# Approximate values from a learned model for possibly hypothetical materials

ZrCu5/6H-SiC (000-1) | ML-r2SCAN with HSE06 band edges (remark: this method failed a lab check) | electron barrier height: 1.49 eV
PtSn2 on AlN(10-10) | ML-r2SCAN with HSE06 band edges (remark: this method failed a lab check) | electron barrier height: 2.86 eV
TiNi2Ga/H-terminated diamond (111) | ML-r2SCAN with HSE06 band edges (remark: this method failed a lab check) | electron barrier height: 4.78 eV
NbIr/c-BN (110) | ML-r2SCAN with HSE06 band edges (remark: this method failed a lab check) | electron barrier height: 3.05 eV
HfW2 on InGaP2(110) | ML-r2SCAN with HSE06 band edges (remark: this method failed a lab check) | electron barrier height: 0.74 eV
LaZn4/AlN (10-10) | ML-r2SCAN with HSE06 band edges (remark: this method failed a lab check) | electron barrier height: 2.59 eV
YNi3/β-Ga2O3 (010) | ML-r2SCAN with HSE06 band edges (remark: this method failed a lab check) | electron barrier height: 0.20 eV
ScGe/AlGaSb2 (001) | ML-r2SCAN with HSE06 band edges (remark: this method failed a lab check) | electron barrier height: 0.30 eV
NbIr/ZnO (10-10) | ML-r2SCAN with HSE06 band edges (remark: this method failed a lab check) | electron barrier height: -0.15 eV
ErAs/ZnO (0001) | ML-r2SCAN with HSE06 band edges (remark: this method failed a lab check; 4f levels left out) | electron barrier height: -0.68 eV
CuAl2/AlN (000-1) | ML-r2SCAN with HSE06 band edges (remark: this method failed a lab check) | electron barrier height: 1.94 eV
TiAl/SiGe (100) | ML-r2SCAN with HSE06 band edges (remark: this method failed a lab check) | electron barrier height: 0.48 eV
AuAl2/β-Ga2O3 (001) | ML-r2SCAN with HSE06 band edges (remark: this method failed a lab check) | electron barrier height: -0.01 eV
V2C on AlGaN2(10-10) | ML-r2SCAN with HSE06 band edges (remark: this method failed a lab check) | electron barrier height: 1.50 eV
TiSi/SiGe (110) | ML-r2SCAN with HSE06 band edges (remark: this method failed a lab check) | electron barrier height: 0.61 eV
YIn3 on GaAs(001) | ML-r2SCAN with HSE06 band edges (remark: this method failed a lab check) | electron barrier height: 0.27 eV
Er3Si5/α-Ga2O3 (0001) | ML-r2SCAN with HSE06 band edges (remark: this method failed a lab check; 4f levels left out) | electron barrier height: -0.04 eV
RhGa/diamond (110) | ML-r2SCAN with HSE06 band edges (remark: this method failed a lab check) | electron barrier height: 4.25 eV
NiGe/diamond (100) | ML-r2SCAN with HSE06 band edges (remark: this method failed a lab check) | electron barrier height: 4.57 eV
VAu2 on N-terminated diamond(110) | ML-r2SCAN with HSE06 band edges (remark: this method failed a lab check) | electron barrier height: 2.38 eV
Fe3Si/CdTe (001) | ML-r2SCAN with HSE06 band edges (remark: this method failed a lab check) | electron barrier height: 0.46 eV
PdAs2/AlGaAs2 (001) | ML-r2SCAN with HSE06 band edges (remark: this method failed a lab check) | electron barrier height: 1.15 eV
LaPd5 on 6H-SiC(000-1) | ML-r2SCAN with HSE06 band edges (remark: this method failed a lab check) | electron barrier height: 1.09 eV
ScCu/Ge (110) | ML-r2SCAN with HSE06 band edges (remark: this method failed a lab check) | electron barrier height: 0.43 eV
Ag3In/InGaP2 (001) | ML-r2SCAN with HSE06 band edges (remark: this method failed a lab check) | electron barrier height: 1.03 eV
HfNi2Ga/AlGaN2 (10-10) | ML-r2SCAN with HSE06 band edges (remark: this method failed a lab check) | electron barrier height: 1.66 eV
ErBi/O-terminated diamond (100) | ML-r2SCAN with HSE06 band edges (remark: this method failed a lab check; 4f levels left out) | electron barrier height: 3.39 eV
TaAl3/SiGe (110) | ML-r2SCAN with HSE06 band edges (remark: this method failed a lab check) | electron barrier height: 0.61 eV
NbRh/6H-SiC (0001) | ML-r2SCAN with HSE06 band edges (remark: this method failed a lab check) | electron barrier height: 0.93 eV
Pd2Si/BeTe (001) | ML-r2SCAN with HSE06 band edges (remark: this method failed a lab check) | electron barrier height: 1.98 eV
Nb3Ga2/GaN (000-1) | ML-r2SCAN with HSE06 band edges (remark: this method failed a lab check) | electron barrier height: 1.06 eV
ZrZn2/SiGe (100) | ML-r2SCAN with HSE06 band edges (remark: this method failed a lab check) | electron barrier height: 0.46 eV